Properties predicted by machine learning for real and hypothetical materials (not simulated directly):

When monolayer PdS2 on PtTe2 is calculated with ML-r2SCAN+rVV10 with HSE06 band edges (remark: this method failed a lab check), the E<sub>c</sub> − E<sub>F</sub> at the interface is 0.48 eV.

We ran ML-r2SCAN+rVV10 with HSE06 band edges on the Cu<sub>3</sub>Au (111)/1L PtTe<sub>2</sub> junction (remark: this method failed a lab check) and found that its E<sub>c</sub> − E<sub>F</sub> at the interface is 0.79 eV.

When the Ti (0001)/1L Bi<sub>2</sub>Te<sub>3</sub> junction is calculated with ML-r2SCAN+rVV10 with HSE06 band edges (remark: this method failed a lab check), the E<sub>c</sub> − E<sub>F</sub> at the interface is -0.61 eV.

When the Pd (111)/1L h-BN junction is calculated with ML-r2SCAN+rVV10 with HSE06 band edges (remark: this method failed a lab check), the E<sub>c</sub> − E<sub>F</sub> at the interface is 3.26 eV.

When monolayer HfS2 on TiTe2 is calculated with ML-r2SCAN+rVV10 with HSE06 band edges (remark: this method failed a lab check), the E<sub>c</sub> − E<sub>F</sub> at the interface is 0.29 eV.

When the HfSiS/1L WSSe (Se side down) junction is calculated with ML-r2SCAN+rVV10 with HSE06 band edges (remark: this method failed a lab check), the E<sub>c</sub> − E<sub>F</sub> at the interface is 1.48 eV.

When the Al (111)/1L GaS junction is calculated with ML-r2SCAN+rVV10 with HSE06 band edges (remark: this method failed a lab check), the E<sub>c</sub> − E<sub>F</sub> at the interface is 0.62 eV.

We ran ML-r2SCAN+rVV10 with HSE06 band edges on the Sn (100)/1L BiOI junction (remark: this method failed a lab check) and found that its E<sub>c</sub> − E<sub>F</sub> at the interface is -0.34 eV.

When the Ru (0001)/1L Sb<sub>2</sub>Te<sub>3</sub> junction is calculated with ML-r2SCAN+rVV10 with HSE06 band edges (remark: this method failed a lab check), the E<sub>c</sub> − E<sub>F</sub> at the interface is -0.26 eV.

When the Au (111)/1L WSi<sub>2</sub>N<sub>4</sub> junction is calculated with ML-r2SCAN+rVV10 with HSE06 band edges (remark: this method failed a lab check), the E<sub>c</sub> − E<sub>F</sub> at the interface is 1.56 eV.

When the Ru (11-20)/1L Bi<sub>2</sub>Se<sub>3</sub> junction is calculated with ML-r2SCAN+rVV10 with HSE06 band edges (remark: this method failed a lab check), the E<sub>c</sub> − E<sub>F</sub> at the interface is -0.45 eV.

When monolayer PdSe2 on Sn(101) is calculated with ML-r2SCAN+rVV10 with HSE06 band edges (remark: this method failed a lab check), the E<sub>c</sub> − E<sub>F</sub> at the interface is 0.69 eV.